Compound  Symmetry  Method  Lattice vibrational free energy at 1000 K [meV per atom]
Ge2PtS2Te2  C2/m  ML-r²SCAN+rVV10  -398
MgHf2N3F  R-3m  ML-DFT (r2SCAN)  -219
F11Mg6O  C2  ML-r²SCAN+U  -216
CaInGaSe4  I-4  ML-r²SCAN+rVV10  -459
Al2F7  C2/c  ML-r²SCAN+U  -204
F6K2Th  P321  ML-DFT (r2SCAN)  -348
ScMnCoB2  I-4m2  ML-DFT (r2SCAN)  -199
Fr2Li2O4Si  P-1  ML-DFT (r2SCAN)  -271
Ag2CdO4  I41/a  ML-DFT (r2SCAN)  -254
Se6SnY3  R-3  ML-DFT (r2SCAN)  -460
Ca2GeMoO6  P21/c  ML-r²SCAN+U  -206
Al2Ge  Fm-3m  ML-DFT (r2SCAN)  -347